# Estimates from a network trained on simulations for known or invented materials

Compound	Space group	Method	Energy separation between the two highest valence bands [eV]
C11H18BiNO5	P21	ML-r²SCAN+rVV10	0.003
Sr3In2N4	Pnna, #52	ML-r2SCAN	0.001
LiUO2(YO3)	P1	ML-r2SCAN	0.226
TlIBr2O9	P2, #3	ML-r2SCAN	0.003